Machine-learning estimates, not calculations

cubic GaSb, gallium-site tungsten next to gallium-site tungsten (WGa–WGa) / ML-estimated HSE06 / pairing energy (positive = bound) for neutral defects 0.44 eV